Formula	Space group	Functional	Remark	Result
Ni(111) on TiSi2(111) (C54 structure)	-	ML-r2SCAN+rVV10	this method failed a lab check	interface separation energy 3.93 J m-2
TiZr₄Te₈	C2/m	ML-r2SCAN+rVV10	-	predicted energy band gap 0.00 eV
In₂Pd₂Mg	P3̄m1	ML-r2SCAN	-	plasma frequency 6.33 eV
Si₁₋ₓGeₓ (x = 0.28125)–Si₁₋ₓSnₓ (x = 0.09375) heterointerface, strained to Si₀.₂₅Ge₀.₇₅ (001)	-	ML-HSE06+SOC	this method failed a lab check	conduction band offset of Si₀.₉₀₆₂₅Sn₀.₀₉₃₇₅ with respect to Si₀.₇₁₈₇₅Ge₀.₂₈₁₂₅ -0.02 eV